compound & space group & system & theory & result \\
\hline
Ba2Pd6InB & R-3m, no. 166 & paired Pd-on-In and In-on-Pd antisites, charge: 0 & ML-DFT (r2SCAN) & swap energy ΔE_swap for two nearby atoms 1.30 eV \\
Si0.6Ta0.28Al0.12O2.08 glass & - & - & an ML model of a learned potential & dens. 3.56 g cm⁻³ \\